Estimates for ideal, clean interfaces

[surrogate r2SCAN+rVV10] Ca (111) bonded to IrO2 (101) (rutile type) (remark: this method has passed no lab check, and failed one on pairs that react): interface separation energy = 3.94 J/m²